Machine-learning estimates, not calculations

Task: estimate the ML-predicted HSE06 result for the lithium–arsenic complex (Liᵢ–As_O) in monoclinic hafnium(IV) oxide [P2₁/c, monoclinic].
Answer: pair binding energy (As_O⁵⁺ + Liᵢ⁺ ⇌ (As_O–Liᵢ)⁶⁺, isolated defects minus complex) -0.66 eV

Q: What does estimated HSE06 give for the chromium–chlorine complex (Crᵢ–Clᵢ) in diamond cubic elemental silicon [Fd3̄m, cubic]?
A: The pair binding energy (Fermi energy at the valence band edge, isolated defects minus complex) is 0.14 eV.

Task: estimate the ML-estimated HSE06 result for the copper–chlorine complex (Cuᵢ–Cl_C) in 4H-carborundum [P6₃mc, hexagonal].
Answer: pair binding energy (Cl_C³⁺ + Cuᵢ⁺ ⇌ (Cl_C–Cuᵢ)⁴⁺, isolated defects minus complex) -1.13 eV

Q: What does surrogate HSE06 give for the complex formed by a vanadium interstitial and a lithium interstitial in beta-gallium sesquioxide [C2/m, monoclinic]?
A: The pair binding energy (Fermi level at the host's own trapped hole's level, isolated defects minus complex) is -0.84 eV.

Task: estimate the surrogate HSE06 result for the indium–silver complex (In_Ga–Ag_Ga) in zinc-blende gallium monoarsenide.
Answer: pair binding energy (Ag_Ga⁻ + In_Ga⁰ ⇌ (Ag_Ga–In_Ga)⁻, isolated defects minus complex) 0.01 eV

Task: estimate the estimated HSE06 result for the vacancy–carbon complex (V_O–C_Ge) in quartz-type germanium(IV) oxide.
Answer: pair binding energy (neutral pair from neutral constituents, isolated defects minus complex) 0.21 eV

Task: estimate the ML-HSE06 result for the vacancy–lutetium complex (V_N–Lu_Si) in β-trisilicon tetranitride [P6₃/m, hexagonal].
Answer: pair binding energy (Lu_Si⁻ + V_N⁺ ⇌ (Lu_Si–V_N)⁰, isolated defects minus complex) 2.61 eV

Task: estimate the surrogate HSE06 result for C on Mg's site next to S on O's site in MgO [Fm-3m].
Answer: pair binding energy (C_Mg²⁺ + S_O²⁺ ⇌ (C_Mg–S_O)⁴⁺, isolated defects minus complex) 1.26 eV